Estimates, from a fitted model

compound | ML-estimated elastic constant C11 [GPa]
LiCl0.05Br0.95 is 40.4
Ho0.97Y0.03OF is 248
Mo3Sb5.73Te1.27 is 177
rhombohedral Eu1 Gd3 O6 (R-3) is 210
Ag1 Ca3 is 36.6
NaSb3I3Cl25 is 15.5
Ti0.96Al0.04 is 166
O8 Pt3 Sr2 is 190
Nb0.8265Ti0.0435B2 is 591
As1 Au1 is 93
Cu0.99Au0.01 is 170
Co3 O7 Te2 is 142
Pt0.8Co0.2 is 333
Lu1 O1 is 359
As6 Mg1 Ni9 O27 Ti1 is 207
B2 Si1 Y5 is 133
AgLaSe2 is 93
ErS0.92Se0.08F is 179
Hf0.02Nb0.98N1.02 is 641
K4Hg3Te2S9 is 40.7
Cu1 La3 Pd4 is 106
Ni1 O9 Sb2 Sr3 is 225
LiNi0.4Al0.07Ga0.03Co0.5O2 is 266
Gd3 Te4 is 92